TiN on top of Ge(001) by ML-r2SCAN with HSE06 band edges (remark: this method failed a lab check) => electron barrier 0.71 eV
HfNi$_2$Ga on top of β-Ga$_2$O$_3$(010) by ML-r2SCAN with HSE06 band edges (remark: this method failed a lab check) => electron barrier 0.22 eV
TiPdGe on top of Si(111), with In segregation by ML-r2SCAN with HSE06 band edges (remark: this method failed a lab check) => electron barrier 0.49 eV
PdCu on top of H-terminated diamond(110) by ML-r2SCAN with HSE06 band edges (remark: this method failed a lab check) => electron barrier 4.88 eV
IrSn on top of Si(001), with Sn segregation by ML-r2SCAN with HSE06 band edges (remark: this method failed a lab check) => electron barrier 0.63 eV
YZn on top of Ga$_2$AsSb(110) by ML-r2SCAN with HSE06 band edges (remark: this method failed a lab check) => electron barrier 0.01 eV
Nb3In on c-BN(110) by ML-r2SCAN with HSE06 band edges (remark: this method failed a lab check) => electron barrier 3.00 eV
TiC on SiGe(110) by ML-r2SCAN with HSE06 band edges (remark: this method failed a lab check) => electron barrier 0.59 eV